ML estimates

Within ML-r2SCAN+U+rVV10, Ge5CrO12 [C2/m] is found to have a gap slope with pressure of 12 meV/GPa.
V6Ga2Al [P-1] was studied in ML-DFT-r2SCAN, where its size of the spin polarisation at Fermi level equals 0.4 %.
Ag6BiPd12 [R-3] was studied in ML-DFT-r2SCAN, where its vibrational free energy (100 K) equals 14.8 meV/atom.
Within ML-DFT-r2SCAN, Ba5Hf2As6 [P-1] is found to have a predicted least direct gap slope with log volume of 0.99 eV.
Ca3BiO5 [P-6m2] was studied in ML-DFT-r2SCAN, where its cohesive energy equals 4.99 eV/atom.
PTiSiO5 [C2/c] was studied in ML-r2SCAN+U, where its predicted least direct gap equals 2.11 eV.
HfPaInO6 [P321] was studied in ML-DFT-r2SCAN, where its density equals 8.58 g/cm³.
Within ML-DFT-r2SCAN, Pd8Te2P [P4/mmm] is found to have a lowest plasmon of 15.9 eV.
Within ML-DFT-r2SCAN, Mn2RhAu [Pmmm] is found to have a mean interband ε2 from 800 to 2500 nm of 28.3.
Within ML-r2SCAN with HSE06 band edges, Ag vacancy in Ag2MgSiSe4 [I-4] (in the growth that favours it most) (remark: further charges may be stable) is found to have a formation energy with Fermi level at valence band top (charge -1) of 1.09 eV.
Within ML-DFT-r2SCAN, Hf9W4As [P63/mmc] is found to have a density of 14.4 g/cm³.
Within ML-DFT-r2SCAN, RuAuP [Pmn21] is found to have a unscreened plasma energy of free electrons of 3.22 eV.
Within ML-r2SCAN shifted to the HSE06 gap, Ag4O2N2Mo [Pna21] is found to have an onset of direct absorption at 1 per μm of 2.52 eV.
Within ML-r2SCAN+rVV10, R-3m GeSb2Te4(0001)/C2/c SrSiO3(11-1) is found to have a shortest distance across of 2.74 Å.
Tl2TiCl4 [Pbam] was studied in ML-r2SCAN+U and HSE06, where its electronic polarisability equals 23.2 Å³ per formula unit.
CaPdTe [P63/mmc] was studied in ML-r2SCAN+rVV10, where its reflectance (450 nm) equals 44.6 %.
Within ML-DFT-r2SCAN, SnAg4Rh2 [Cmmm] is found to have an interband ε2 (1 eV) of 31.7.
A neutral bismuth-site vacancy (VBi) in Ca2La18Ga3Ni11Bi4 [P4/mmm] (Bi-rich) was studied in ML-DFT-r2SCAN, where its change of net moment equals -0.01 μB.
Ag5CuTi6 [P3] was studied in ML-DFT-r2SCAN, where its interband ε2 (2 eV) equals 21.8.
Within ML-DFT-r2SCAN, MgAlPO [R3m] is found to have a largest longitudinal e of 0.61 C/m².
Within ML-DFT-r2SCAN, RaMn2As2 [I4/mmm] is found to have a distance to the next valence band of its spin of 0.057 eV.
Within ML-DFT-r2SCAN, Pd7SnSb2 [P21/m] is found to have an elastic constant (C12) of 123 GPa.
Fm-3m ThO2(111)/F-43m AlP(111)A was studied in ML-r2SCAN+rVV10, where its interface dipole equals -1.45 eV.
Within ML-DFT-r2SCAN, HfZrCoIr [F-43m] is found to have a cohesive energy of 6.70 eV/atom.